Machine-learning estimates, not calculations

{"compound": "wurtzite GaN", "space_group": "P63mc", "system": "F-on-N substitution in the first coordination shell of interstitial Mn", "method": "ML-predicted HSE06", "remark": "shallow levels aren't counted", "distance of the +4/+3 level below the conduction band [eV]": 2.45}
{"compound": "bulk 2H-WS2", "system": "nearest-neighbour configuration of one Fe atom in place of a host W atom and the H interstitial", "method": "surrogate HSE06", "remark": "shallow levels aren't counted", "+1/-1 transition level relative to the CBM (downward) [eV]": 1.22}